cubic TiN(100) deposited on trigonal La2O3(0001) by ML-r²SCAN+rVV10 (remark: this method failed a lab check) => work of separation 1.1 J/m^2
cubic Cr(100) deposited on rhombohedral RbTmO2(0001) by ML-r²SCAN+rVV10 (remark: this method failed a lab check) => work of separation 0.3 J/m^2
F-43m BeS(110) on P63/mmc BN(0001), fit 2 by ML-r²SCAN+rVV10 (remark: this method failed a lab check) => work of separation 0.3 J/m^2
cubic NbIr3(111) deposited on hexagonal WS2(0001) by ML-r²SCAN+rVV10 (remark: this method failed a lab check) => work of separation 1.4 J/m^2
P63/mmc Zn(0001) on F-43m InAs(110) by ML-r²SCAN+rVV10 (remark: this method failed a lab check) => work of separation 0.7 J/m^2
orthorhombic BaCl2(001) deposited on cubic La2O3(110) by ML-r²SCAN+rVV10 (remark: this method failed a lab check) => work of separation 0.8 J/m^2
Pm-3m ScPt(111) on Fm-3m BaO(100) by ML-r²SCAN+rVV10 (remark: this method failed a lab check) => work of separation 1.6 J/m^2
cubic Cs(110) deposited on tetragonal NbBO4(100) by ML-r²SCAN+rVV10 (remark: this method failed a lab check) => work of separation 0.9 J/m^2
cubic AlSb(110) deposited on rhombohedral Ga2O3(01-12), lattice match 2 by ML-r²SCAN+rVV10 (remark: this method failed a lab check) => work of separation 1.1 J/m^2
cubic CdSe(100) deposited on tetragonal Ni3P(101) by ML-r²SCAN+rVV10 (remark: this method failed a lab check) => work of separation 1.7 J/m^2
cubic Cu(100) deposited on rhombohedral InGaZnO4(11-20) by ML-r²SCAN+rVV10 (remark: this method failed a lab check) => work of separation 1.5 J/m^2
cubic PdCu3(100) deposited on cubic Cu3VS4(110) by ML-r²SCAN+rVV10 (remark: this method failed a lab check) => work of separation 1.6 J/m^2
TaN(10-11) (P-62m) deposited on tetragonal BaTiO3(100) by ML-r²SCAN+rVV10 (remark: this method failed a lab check) => work of separation 2.2 J/m^2
trigonal Ho2O2Se(01-11) deposited on rhombohedral RbHoSe2(10-14) by ML-r²SCAN+rVV10 (remark: this method failed a lab check) => work of separation 0.8 J/m^2
tetragonal CuGaSe2(110) deposited on cubic TiN(100) by ML-r²SCAN+rVV10 (remark: this method failed a lab check) => work of separation 0.8 J/m^2
Pm-3m KTaO3(110) on Pm-3m NdCd(110) by ML-r²SCAN+rVV10 (remark: this method failed a lab check) => work of separation 2.0 J/m^2
cubic GaAs(110) deposited on hexagonal PtSn(10-11), lattice match 4 by ML-r²SCAN+rVV10 (remark: this method failed a lab check) => work of separation 1.6 J/m^2
tetragonal BaTe2(100) deposited on monoclinic Mg3P2O8(011) by ML-r²SCAN+rVV10 (remark: this method failed a lab check) => work of separation 0.7 J/m^2
I4/mmm In(101) on P21/c Pt5Se4(001) by ML-r²SCAN+rVV10 (remark: this method failed a lab check) => work of separation 1.4 J/m^2
rhombohedral CaCN2(01-12) deposited on cubic Au(100) by ML-r²SCAN+rVV10 (remark: this method failed a lab check) => work of separation 0.8 J/m^2
tetragonal In(101) deposited on orthorhombic Al2TiO5(010) by ML-r²SCAN+rVV10 (remark: this method failed a lab check) => work of separation 0.4 J/m^2
Fm-3m YB12(100) on P42/mnm SnO2(110) by ML-r²SCAN+rVV10 (remark: this method failed a lab check) => work of separation 2.2 J/m^2
Pnma PtGe(001) on R-3m PtCoO2(01-12), fit 4 by ML-r²SCAN+rVV10 (remark: this method failed a lab check) => work of separation 1.8 J/m^2
monoclinic TaAs2(20-1) deposited on orthorhombic RuSb2(010), lattice match 2 by ML-r²SCAN+rVV10 (remark: this method failed a lab check) => work of separation 1.4 J/m^2
P63mc CdSe(11-20) on I41/amd CaCrO4(100) by ML-r²SCAN+rVV10 (remark: this method failed a lab check) => work of separation 0.4 J/m^2
P4/mmm TiAlN2(001) [rock salt (100)] on 4H SiC(11-20) by ML-r²SCAN+rVV10 (remark: this method failed a lab check) => work of separation 3.5 J/m^2
hexagonal BaAg5(10-10) deposited on hexagonal CdS(10-10) by ML-r²SCAN+rVV10 (remark: this method failed a lab check) => work of separation 1.1 J/m^2
tetragonal CoPt(001) deposited on rhombohedral KSmS2(10-14) by ML-r²SCAN+rVV10 (remark: this method failed a lab check) => work of separation 1.3 J/m^2
Cmcm NbB(001) on Im-3m W(110) by ML-r²SCAN+rVV10 (remark: this method failed a lab check) => work of separation 5.1 J/m^2
hexagonal Sm(0001) deposited on tetragonal BaNb7O9(001) by ML-r²SCAN+rVV10 (remark: this method failed a lab check) => work of separation 2.2 J/m^2
P-31m SrSb2O6(10-12) on C2/m BiS2(10-1) by ML-r²SCAN+rVV10 (remark: this method failed a lab check) => work of separation 0.9 J/m^2
hexagonal Nb2AlC(10-10) deposited on orthorhombic ZnSb(100) by ML-r²SCAN+rVV10 (remark: this method failed a lab check) => work of separation 1.4 J/m^2